ML estimates for materials that may not exist:

ML-HSE06, on the structure from r2SCAN+U gives orthorhombic BeCd4O5 (Cmc21) an optical permittivity ε_opt of 4.4. ML-r2SCAN predicts that tetragonal MgN4Si2Zn (I-4) has an optical permittivity ε_opt of 4.5. ML-r2SCANh predicts that hexagonal Mg2O8Ti3 (P63mc) has an optical permittivity ε_opt of 4.3. ML-HSE06 gives monoclinic Lu16NiO32Pd7 (Cm) an optical permittivity ε_opt of 4.7. ML-r2SCAN0 predicts that Ba2SiO4 (I4/mmm) has an optical permittivity ε_opt of 3.5. ML-r2SCAN predicts that SrHg4TeS6 (C2/m) has a high-frequency dielectric constant ε_∞ (r2SCAN) of 7.7. ML-HSE06 predicts that rhombohedral CaLi4P2 (R-3m) has an optical permittivity ε_opt of 6.6. ML-r2SCAN predicts that orthorhombic BCu2GaS4 (Cmc21) has a high-frequency dielectric constant ε_∞ (r2SCAN) of 7.5. ML-HSE06 predicts that orthorhombic FNO4Si (Pnma) has an optical permittivity ε_opt of 2.3. ML-r2SCAN0 gives orthorhombic B4O7Ra (Pmn21) an optical permittivity ε_opt of 3.0. ML-r2SCAN predicts that trigonal CsH4Tl (P32) has an optical permittivity ε_opt of 3.1. ML-HSE06 predicts that monoclinic FeGaO6Te (Cc) has an optical permittivity ε_opt of 4.3. ML-r2SCAN predicts that Y7Zr3Mo7N25 (P21/m) has an optical permittivity ε_opt of 8. ML-r2SCAN gives monoclinic indium oxyfluoride (P21/c) an optical permittivity ε_opt of 3.4. ML-r2SCAN gives rhombohedral O5PbSi2 (R-3) an optical permittivity ε_opt of 3.3. ML-r2SCAN gives tetragonal CrMg4O14Sr4W (I-4) a high-frequency dielectric constant ε_∞ (r2SCAN) of 3.9. ML-r2SCANh gives rhombohedral B2O6SnZn (R-3) an optical permittivity ε_opt of 3.3. ML-r2SCANh predicts that monoclinic Ba3O5Sn (C2) has an optical permittivity ε_opt of 3.7. ML-r2SCAN predicts that tetragonal BeCu2GeSe4 (I-42m) has a high-frequency dielectric constant ε_∞ (r2SCAN) of 11. ML-r2SCAN predicts that triclinic CaCd2Ge2H10Rb2 (P-1) has a high-frequency dielectric constant ε_∞ (r2SCAN) of 4.0. ML-r2SCANh gives monoclinic La4Li2O11P2 (C2/m) an optical permittivity ε_opt of 3.8. ML-HSE06, on the structure from r2SCAN+rVV10 gives NiScAlS4 (P21/m) a high-frequency dielectric constant (HSE06) of 6.8. ML-r2SCAN gives monoclinic rubidium tantalate (C2/m) an optical permittivity ε_opt of 3.5. ML-r2SCAN and r2SCAN+rVV10 predicts that tetragonal I2ORb4 (I4/mmm) has an optical permittivity ε_opt of 2.8. ML-r2SCAN and HSE06 gives tetragonal F8Na2SrZr (I-4) an optical permittivity ε_opt of 2.1. ML-r2SCAN predicts that tetragonal Ag2BiInO4 (I-4) has an optical permittivity ε_opt of 6.0. ML-r2SCAN gives trigonal B2Ga2O9Sr3 (P-3m1) a high-frequency dielectric constant ε_∞ (r2SCAN) of 3.0. ML-r2SCAN and HSE06 gives triclinic Nd4O19Se11 (P-1) an optical permittivity ε_opt of 3.7. ML-r2SCAN+U and HSE06 gives FeOF (P-6m2) an optical permittivity ε_opt of 3.9. ML-r2SCAN predicts that BaV2Zn7Ga6O22 (P-1) has an optical permittivity ε_opt of 3.9. ML-HSE06 predicts that monoclinic Mg4O10SeTe (C2/c) has an optical permittivity ε_opt of 3.2. ML-HSE06 predicts that Gd4Zr3O12 (P1) has an optical permittivity ε_opt of 4.1.